crystal, symmetry, case, method, remark, result
NaCaSb, "P-62m, hexagonal", La on the Ca site (La_Ca), "an ML model of the study of a defect (r²SCAN, against HSE06's band edges)", further charges may be stable, "defect's formation energy in mid-gap, under the growth that favours it 0.08 eV"
Zn5Ga5SbAs4S5, "Pmm2, orthorhombic", F in an interstitial position (F_i), "an ML model of the study of a defect (r²SCAN+rVV10, against HSE06's band edges)", further charges may be stable, "defect's formation energy in mid-gap, under the growth that favours it 0.75 eV"
CsKSb, "P6_3/mmc, hexagonal", H in an interstitial position (H_i), "an ML model of the study of a defect (r²SCAN+rVV10, against HSE06's band edges)", further charges may be stable, "defect's formation energy in mid-gap, under the growth that favours it 0.82 eV"
CuGaSe2 (copper gallium selenide), "I-42d, tetragonal", "As on the Se site (As_Se), defect formation energy minimized over growth conditions", ML-r²SCAN with HSE06 band edges, further charges may be stable, formation energy with Fermi level in mid gap 0.54 eV
Al2GaP3, "R3, rhombohedral", "Ga vacancy (V_Ga), defect formation energy minimized over growth conditions", ML-r²SCAN with HSE06 band edges, further charges may be stable, formation energy with Fermi level in mid gap 3.50 eV
RbAg2NbS4, "P2_1/m, monoclinic", "Ag interstitial (Ag_i), defect formation energy minimized over growth conditions", ML-r²SCAN with HSE06 band edges, further charges may be stable, formation energy with Fermi level in mid gap 0.83 eV
Na2LiF3, Immm, "S on F's site, in the growth that favours it most", ML-r²SCAN with HSE06 band edges, further charges may be stable, formation energy with Fermi level in mid gap 2.89 eV
Mg21ZnCu7SeO31, "P-1, triclinic", "Ti on the Mg site (Ti_Mg), defect formation energy minimized over growth conditions", ML-r²SCAN with HSE06 band edges, further charges may be stable, formation energy with Fermi level in mid gap 1.37 eV
Mg2TiO4 (magnesium orthotitanate), "P4_122, tetragonal", "O interstitial (O_i), defect formation energy minimized over growth conditions", ML-r²SCAN with HSE06 band edges, further charges may be stable, formation energy with Fermi level in mid gap 2.87 eV
Cu2MgSiSe4, "Pmn2_1, orthorhombic", "Cu vacancy (V_Cu), defect formation energy minimized over growth conditions", ML-r²SCAN with HSE06 band edges, further charges may be stable, formation energy with Fermi level in mid gap -0.12 eV
Bi3(TeO6)(LaO3), "P6_3, hexagonal", "Te antisite on the Bi site (Te_Bi), defect formation energy minimized over growth conditions", ML-r²SCAN with HSE06 band edges, further charges may be stable, formation energy with Fermi level in mid gap 0.36 eV
RbZn4As2P, P4/mmm, "Rb vacancy, in the growth that favours it most", ML-r²SCAN with HSE06 band edges, further charges may be stable, formation energy with Fermi level in mid gap 0.23 eV
AgPaVS4, "Immm, orthorhombic", "S antisite on the vanadium site (S_V), defect formation energy minimized over growth conditions", ML-r²SCAN with HSE06 band edges, further charges may be stable, formation energy with Fermi level in mid gap 1.74 eV
AgBe2GaSe4, "I-42m, tetragonal", "As on the Ga site (As_Ga), defect formation energy minimized over growth conditions", ML-r²SCAN+rVV10 with HSE06 band edges, further charges may be stable, formation energy with Fermi level in mid gap 1.39 eV
Cu2ZnSiS4 (copper zinc silicon sulfide), "Pc, monoclinic", "Al on the Si site (Al_Si), defect formation energy minimized over growth conditions", ML-r²SCAN with HSE06 band edges, further charges may be stable, formation energy with Fermi level in mid gap -0.22 eV
GaAl7O12, "R-3, rhombohedral", Cu in an interstitial position (Cu_i), "an ML model of the study of a defect (r²SCAN, against HSE06's band edges)", further charges may be stable, "defect's formation energy in mid-gap, under the growth that favours it 5.45 eV"